c-BN(110) covered by Bi₂Se₃O₁₀(100) was studied in ML-r²SCAN+rVV10 (remark: this method failed a lab check), where its work of separation equals 0.70 J/m².